AcRh2Ge2 (C2/c) was studied in ML-PBEsol, where its predicted band gap equals 0.00 eV. InTm$_{2}$Te (P4/mmm, no. 123) was studied in ML-r²SCAN+rVV10 (remark: 4f levels left out), where its predicted band gap equals 0.00 eV. Within ML-r²SCAN+rVV10, Hg$_{2}$CsBr$_{4}$ (P1, no. 1) is found to have a predicted band gap of 2.33 eV. Pd$_{3}$Os$_{12}$NiCo$_{2}$Zn$_{3}$Sc$_{18}$ (C2/m, no. 12) was studied in ML-PBEsol, where its predicted band gap equals 0.00 eV.